# Approximate values from a learned model for real and hypothetical materials (not calculations)

ML-HSE06 hybrid DFT run on NaCuCdSeS₄ [No. 82] finished: predicted E_g (direct) = 1.89 eV
ML-r2SCAN+U run on RbGdNiO3 [Cmcm] finished: predicted E_g (direct) = 2.52 eV
ML-r2SCAN meta-GGA run on Mg₃Ga₂Si₃O₁₂ [No. 230] finished: predicted E_g (direct) = 5.27 eV
ML-r2SCAN+rVV10 run on ZnGa₂GeP₄ [No. 10] finished: predicted E_g (direct) = 0.73 eV
ML-HSE06 hybrid DFT run on K₂InBTe₄ [No. 82] finished: predicted E_g (direct) = 2.20 eV
ML-r2SCAN meta-GGA run on magnesium diarsenate [No. 12] finished: predicted E_g (direct) = 4.31 eV
ML-HSE06 hybrid DFT run on Mn₉NbZnIn₂F₃₀ [No. 2] finished: predicted E_g (direct) = 2.77 eV
ML-GW (G₀W₀@r2SCAN) run on Nb2O5 [Cm] finished: predicted E_g (direct) = 4.29 eV
ML-HSE06 hybrid DFT run on Cd2GeSe4 [I-4] finished: predicted E_g (direct) = 1.88 eV
ML-HSE06 hybrid DFT run on samarium(III) nitride [No. 225] (remark: 4f levels left out) finished: predicted E_g (direct) = 0.77 eV
ML-r2SCAN+rVV10 run on Cs2CuVTe4 [Fddd] finished: predicted E_g (direct) = 0.83 eV
ML-r2SCAN+U run on VCu2B3O9 [Cc] finished: predicted E_g (direct) = 2.00 eV
ML-GW (G₀W₀@r2SCAN) run on Al₇In₆Si₂Hg₂Sb₁₇ [No. 9] finished: predicted E_g (direct) = 1.01 eV
ML-r2SCAN+U run on Ni₃SnO₅ [No. 143] finished: predicted E_g (direct) = 2.14 eV
ML-r2SCAN meta-GGA run on RbCd4As2P [P4/mmm] finished: predicted E_g (direct) = 0.47 eV
ML-r2SCAN meta-GGA run on YScSe₂O₆F₂ [No. 14] finished: predicted E_g (direct) = 4.70 eV
ML-HSE06 hybrid DFT run on dibarium germanate [No. 139] finished: predicted E_g (direct) = 4.37 eV
ML-HSE06 hybrid DFT run on NdFeZnO₄ [No. 12] (remark: 4f levels left out) finished: predicted E_g (direct) = 3.47 eV
ML-r2SCAN+rVV10 run on Rb₂GeBr₅F [No. 107] finished: predicted E_g (direct) = 1.47 eV
ML-HSE06 hybrid DFT run on SnAuF₅ [No. 15] finished: predicted E_g (direct) = 2.49 eV
ML-r2SCAN meta-GGA run on Ba₂SrMg₃Mo₆N₁₂ [No. 2] finished: predicted E_g (direct) = 0.51 eV
ML-HSE06 hybrid DFT run on Hf₆O₅F₇ [No. 5] finished: predicted E_g (direct) = 1.32 eV
ML-HSE06 hybrid DFT run on TaRhS4 [Pmn21] finished: predicted E_g (direct) = 1.06 eV
ML-HSE06 hybrid DFT run on BaSnS₂ [No. 12] finished: predicted E_g (direct) = 1.75 eV